These notes report only estimates from a machine-learned model of what the named methods would give, not calculations or measurements. Some random noise has been added.

The ML-predicted r2SCAN work of separation for Au(111) bonded to ζ-Fe2N-type W2C(111) with 6.1e14 F atoms per square centimetre in between (remark: not checked against measurements) is 0.4 J/m2.
We consider the first-neighbour pair formed by B occupying one Ge site and a single W atom replacing Ge in SiGe (F-43m), for which the ML-predicted HSE06 neutral-state binding energy is -0.4 eV.
For the trap binding energy (last interstitial only, all species neutral, positive if trapped) for a vacancy with three B on neighbouring lattice sites in Ge after capturing one Al atom in an interstitial position, the ML-predicted HSE06 value is 5.6 eV.
In the case of Pd(111) on IrO2(110) (rutile structure) with 10.0 atoms/nm² of Cl where the two meet (remark: not checked against measurements), the work of separation (relaxed separated slabs minus the joined interface, per unit area, with the impurity on its preferred side) from ML-predicted r2SCAN is 0.9 J/m2.
Result for an interface holding 3.5 atoms/nm² of S between Al(111) and rock salt-type LiF(001) (remark: not checked against measurements), ML-predicted r2SCAN level, relaxed separation energy per unit area: 0.07 J/m².
The value we adopt for the ML-predicted r2SCAN segregation energy (final minus initial energy as the dopant leaves the semiconductor interior for the best interface site) of the P_Si substitutional defect at the interface that Si(001) forms with amorphous TiO2 (remark: an idealized interface; a learned potential made the glass) is -0.7 eV.
Question: For one Zn atom in an interstitial position in the interfacial region of Pd/SiGe(110) (remark: an idealized interface), what is the interfacial segregation energy (energy at the preferred interface site, taking the semiconductor interior as zero) in ML-predicted r2SCAN? Answer: about -2.6 eV.
At the ML-predicted HSE06 level, the defect-pair binding energy (all species neutral, positive for attraction) for zinc-blende AlAs containing interstitial Ti and one In atom in place of a host Al atom as nearest neighbours is 0.8 eV.
We report the ML-predicted r2SCAN relaxed work of separation (cost per unit area of detaching the film, with the impurity on the more favourable face) for TiN(001) on YTaO4(010) (M′-fergusonite structure) with 0.17 ML of S between them (remark: not checked against measurements) as 0.2 J/m2.
Our ML-predicted HSE06 estimate of the binding energy (separated minus paired, all defects neutral) for an extra O atom between lattice sites as a nearest neighbour of one Sc atom in place of a host Ca atom in fluorite CaF2 is 5.5 eV.
For a defect pair in SiGe (F-43m) with a single O atom replacing Si next to interstitial Pt (remark: all defects neutral), we find the ML-predicted HSE06 defect-defect binding energy to be 1.7 eV.
Note on Pd(111) on wolframite-type ZnWO4(010) with a sheet density of 4.4e14 Cl atoms per cm² between them (remark: this method failed a lab check: a work of adhesion's change between two substrates): relaxed separation energy per unit area with ML-predicted r2SCAN+rVV10 is 0.3 J/m².
